Surrogate-model predictions (not calculations)

Calculations on triclinic CaTi7Hf4 (P-1, no. 2) with ML-r²SCAN yield an estimated band gap of 0.00 eV. With ML-HSE06 + spin-orbit coupling, we obtain for InGaP (In content 18.75%)/AlAs on a (001) GaAs substrate (remark: this method failed a lab check) a hole barrier from the first layer into the second of 0.21 eV. Calculations on Cs3K3Ga2Sb4 (P-1) (temperature: 300) with ML-r²SCAN+rVV10 yield a mean lattice thermal conductivity with one isotope of each element at 300 K by the Boltzmann equation in r2SCAN of 0.313 W/(m K). Calculations on orthorhombic LaFeHf2O4 (Cmcm, no. 63) with ML-r²SCAN yield a bulk modulus of 172 GPa. With ML-BEEF-vdW, on RPBE's structures, we obtain for a (010)-oriented surface of orthorhombic Ag2In3 (I212121, no. 24) an adsorption energy of S by BEEF-vdW of -0.57 eV. Calculations on a-(La2O3)0.31(Al2O3)0.284(SiO2)0.276(Ta2O5)0.129 with ML-HSE06 (remark: a learned potential made the glass) yield an estimated gap with tail states of 5.42 eV. Calculations on SiGe (Ge content 50%)/SiGe (Ge content 25%) on a (110) Ge substrate with ML-HSE06 + spin-orbit coupling (remark: this method failed a lab check) yield an electron barrier from the first layer into the second of -0.17 eV. With ML-r²SCAN+rVV10 with HSE06 band edges, we obtain for the Nb2CS2–MoTe2 monolayer interface (remark: this method failed a lab check) an electron barrier of 1.39 eV. With ML-RPBE, we obtain for a (10-10)-oriented surface of hexagonal WS2 (P63/mmc, no. 194) an adsorption energy of O by RPBE of 0.53 eV. With ML-r²SCAN, we obtain for LuBiO3 (C2/c) a shear modulus of 43.6 GPa. With ML-r²SCAN, we obtain for a (20-1)-oriented surface of monoclinic InHf3N5 (P21/m, no. 11) (from the bulk band edges) an ionization potential of 4.96 eV. Calculations on amorphous Te47Sn23In20P10 oxide with ML-r²SCAN+rVV10 (remark: a learned potential made the glass) yield a formation energy of -1.57 eV/atom. With ML-r²SCAN, we obtain for the (101) surface of CeCdV2O8 (I-4m2) (from the bulk band edges) an ionization potential of 7.37 eV. With ML-HSE06, we obtain for monoclinic SnFeGeS3 (P2, no. 3) an estimated band gap of 1.70 eV. With an ML model of a learned potential, we obtain for a-Si0.83Ti0.17O1.455N0.364 a density of 2.57 g/cm³. With ML-r²SCAN+rVV10, we obtain for orthorhombic ordered Mg2In2.5Ga0.5 (Pnma, no. 62) an energy of formation of -0.07 eV per atom. With ML-HSE06 + spin-orbit coupling, we obtain for InAs/Al0.75Ga0.25As0.5Sb0.5 on a (001) AlAs substrate (remark: this method failed a lab check) an electron barrier from the first layer into the second of 0.83 eV. Calculations on the GaN/a-ZnO0.73N0.18 interface with ML-r²SCAN with hybrid band edges (remark: a learned potential made the glass; this method failed a lab check) yield an electron barrier of -0.78 eV. Calculations on Si on the N site (SiN) in gamma-TaON with ML-r²SCAN with HSE06 band edges (remark: further charges may be stable) yield a transition level above valence band (+1/0) of 2.83 eV. Calculations on C on the O site (CO) in triclinic Mg2B2O5 with ML-r²SCAN with HSE06 band edges (remark: further charges may be stable) yield a transition level above valence band (+1/0) of 2.19 eV. With ML-HSE06, we obtain for hexagonal AlGeTe (P63mc, no. 186) an estimated band gap of 1.11 eV. With ML-DD-RSH-CAM, we obtain for a Cl vacancy (VCl) in trigonal KYHgCl6 (P-31c, no. 163) (remark: further charges may be stable) a transition level above valence band (0/-1) of 4.95 eV. With ML-r²SCANh, we obtain for a neutral Se vacancy (VSe) in tetragonal Cd2Si3Se8 (P-4, no. 81) (Se-rich conditions) a defect formation energy of 2.15 eV. Calculations on Zn0.8125Cd0.0625Mg0.125Te/ZnTe on GaSb(110) with ML-HSE06 + spin-orbit coupling (remark: this method failed a lab check) yield a hole barrier from the first layer into the second of -0.06 eV.